formula	space group	system	method	remark	ionization energy [eV]
Ba2TiOF6	Cc	(010) surface	ML-r2SCAN+U+rVV10	-	7.64
DyK3Sb2O6(0001)	#164	-	ML-r2SCAN	4f levels left out	3.81
SbAsTe3(0 0 1)	#62	-	ML-r2SCAN+rVV10	-	4.93
K3Mg2F7	P42/mnm	(001) surface	ML-r2SCAN	-	6.63
V2Ta2SrO11(1 0 1)	#9	-	ML-r2SCAN	-	7.23
Hg2MgS3(0 1 0)	#44	-	ML-r2SCAN+rVV10	-	6.38
In2SiO5(1 2 -2)	#2	-	ML-r2SCAN	-	7.01
CdAg2GeS4(0 0 1)	#121	-	ML-r2SCAN	-	5.38